Approximate values from a learned model for known or invented materials.

With ML-r2SCAN, we obtain for orthorhombic In3Pt4Si4 (space group Immm, No. 71) a product of resistivity and mean free path of 17.4 ×10⁻¹⁶ Ω m².
With ML-r2SCAN, we obtain for La8IrPt2Ag (space group P2/m) a product of resistivity and mean free path of 28.6 ×10⁻¹⁶ Ω m².
Calculations on Au2MoGa (space group P4/mmm) with ML-r2SCAN yield a product of resistivity and mean free path of 12.2 ×10⁻¹⁶ Ω m².
Calculations on orthorhombic Fe2RhCu (space group Cmmm, No. 65) with ML-r2SCAN yield a product of resistivity and mean free path of 9.1 ×10⁻¹⁶ Ω m².
Calculations on LaCrTe3 (space group C2/m) with ML-r2SCAN+rVV10 yield a product of resistivity and mean free path of 226 ×10⁻¹⁶ Ω m².
With ML-r2SCAN, we obtain for Be7SiTe4Pd28 (space group Cc) a product of resistivity and mean free path of 26.9 ×10⁻¹⁶ Ω m².
Calculations on Sr5TiAl3 (space group C2/m) with ML-r2SCAN yield a product of resistivity and mean free path of 60.2 ×10⁻¹⁶ Ω m².
With ML-r2SCAN, we obtain for monoclinic Na4Mn9Cu2C2S16 (space group C2/m, No. 12) a product of resistivity and mean free path of 73 ×10⁻¹⁶ Ω m².
Calculations on Ca2Ir3AlGe4 (space group P-4m2) with ML-r2SCAN yield a product of resistivity and mean free path of 13.7 ×10⁻¹⁶ Ω m².
Calculations on orthorhombic Co3RhGa4 (space group Pmmm, No. 47) with ML-r2SCAN yield a product of resistivity and mean free path of 16.8 ×10⁻¹⁶ Ω m².
Calculations on trigonal Sc7Ag2Sb (space group P3m1, No. 156) with ML-r2SCAN yield a product of resistivity and mean free path of 43.3 ×10⁻¹⁶ Ω m².
Calculations on hexagonal MnTe2 (space group P-6m2, No. 187) with ML-r2SCAN+rVV10 yield a product of resistivity and mean free path of 31.1 ×10⁻¹⁶ Ω m².